# A fitted model's guesses for known or invented materials (not simulated directly)

[ML-r2SCAN] Sr2Li3 [#63]: hyperbolic spectral bandwidth Δ(ħω) = 0.000 eV
[ML-r2SCAN] La2Ca3As [#69]: hyperbolic spectral bandwidth Δ(ħω) = 0.000 eV
[ML-r2SCAN] Hf3TaAu15N [#160]: hyperbolic spectral bandwidth Δ(ħω) = 0.000 eV
[ML-r2SCAN+rVV10] Hf3MgBi2Sb4 [#123]: hyperbolic spectral bandwidth Δ(ħω) = 0.000 eV
[ML-r2SCAN] ZrCu4Al6 [#187]: hyperbolic spectral bandwidth Δ(ħω) = 0.000 eV
[ML-r2SCAN] YMgNiGa2 [Imm2]: hyperbolic spectral bandwidth Δ(ħω) = 0.000 eV
[ML-r2SCAN] Ta2V6Fe2Ni39 [#166]: hyperbolic spectral bandwidth Δ(ħω) = 0.000 eV
[ML-r2SCAN] Mg8NiGe2 [#12]: hyperbolic spectral bandwidth Δ(ħω) = 0.000 eV
[ML-r2SCAN+rVV10] Ba2AgBi3 [#25]: hyperbolic spectral bandwidth Δ(ħω) = 0.000 eV
[ML-r2SCAN] Mg2Ag3Ga2 [#12]: hyperbolic spectral bandwidth Δ(ħω) = 0.000 eV
[ML-r2SCAN] Si5AgPt4 [P4/mmm]: hyperbolic spectral bandwidth Δ(ħω) = 0.000 eV
[ML-r2SCAN] HfZn2Si2SnRh9 [#160]: hyperbolic spectral bandwidth Δ(ħω) = 0.000 eV
[ML-r2SCAN] Mg2Cu5GeIr3Rh [#25]: hyperbolic spectral bandwidth Δ(ħω) = 0.000 eV
[ML-r2SCAN] Y2In14GaReSn [#148]: hyperbolic spectral bandwidth Δ(ħω) = 0.000 eV
[ML-r2SCAN] SrFe2Sn [R3m]: hyperbolic spectral bandwidth Δ(ħω) = 0.084 eV
[ML-r2SCAN] ScTi4S8 [#166]: hyperbolic spectral bandwidth Δ(ħω) = 0.143 eV